1L SnS$_2$ supported on MoSi$_2$ (110) | ML-r2SCAN+rVV10 | unrelaxed work of separation 2.64 J/m²
1L SnS$_2$ supported on TaN (100) | ML-r2SCAN+rVV10 | unrelaxed work of separation 4.62 J/m²
1L PtSe$_2$ supported on Ni (111) | ML-r2SCAN+rVV10 | unrelaxed work of separation 1.63 J/m²
1L MoS$_2$ supported on Pd (100) | ML-r2SCAN+rVV10 | unrelaxed work of separation 1.66 J/m²